ML estimates for possibly hypothetical materials (not first-principles results)

ML-r2SCAN+rVV10 with HSE06 band edges predicts that a film of Fm3̄m YH₂(110) on Fm3̄m BaF₂(111) (remark: this method failed a lab check) has an n-type SBH of 1.2 eV.

ML-r²SCAN predicts that amorphous Ni37Ta33Ba26Al4 oxide (remark: a learned potential made the glass) has a static dielectric constant of 14.